Formula; Functional; Remark; Work per unit area to separate the interface into two free surfaces [J/m²]
trigonal CaZn2P2(0001)/trigonal ZrSe2(0001) interface; ML-r2SCAN+rVV10; this method failed a lab check; 0.48
CsCl-type SmRh(111)/cubic RuSi(110) interface, lattice match 3; ML-r2SCAN+rVV10; this method failed a lab check; 3.79
chalcopyrite AgInTe2(110)/cubic Si(111) interface; ML-r2SCAN+rVV10; this method failed a lab check; 1.60
tetragonal Ba3SiO5(112)/tetragonal YPO4(100) interface; ML-r2SCAN+rVV10; this method failed a lab check; 0.82